Estimates, from a fitted model

Columns: ML-estimated incompressibility [gigapascals]; ML-estimated modulus of elasticity [gigapascals]; ML-estimated point of fusion [kelvin]
BaSm$_{2}$Al$_{2}$O$_{7}$ is 157, 239, 2000
ZrCoSb$_{0.75}$O$_{0.25}$ is 149, 213, 1900
Ag$_{2}$CBr$_{3}$ is 20.4, 17.7, 570
LiCrSe$_{2}$ is 52, 79, 1300
cubic La$_{0.69}$Y$_{0.31}$H$_{3}$ (Fm-3m) is 70, 110, 1300
ordered SrSi$_{0.6}$Ge$_{0.4}$N$_{2}$ is 127, 144, 1900
Sn$_{0.3}$Hf$_{0.7}$B$_{2}$O$_{5}$ is 176, 223, 1600
Hf3Si is 135, 192, 2300
Ta4C5 (I4/m) is 296, 478, 3300
CrMoPt$_{2}$O$_{6}$ is 182, 180, 1500
CoSe$_{3}$Te is 57, 84, 940
Ga$_{6}$ZnWS$_{13}$ is 39.9, 57, 1300
K$_{2}$Ca$_{4}$Mg$_{4}$AlF$_{21}$ is 68, 84, 1300
AgIn(SeO4)2 is 49.4, 56, 880
RbLiS$_{5}$ is 15.2, 20.4, 570
Be$_{2}$Os$_{2}$S$_{7}$ is 76, 105, 1400